Values estimated by a neural network for real and hypothetical materials:

compound	symmetry	functional	formation energy [eV/atom]
Be2 P2 Sr1	P-3m1, #164	ML-LAK	-0.77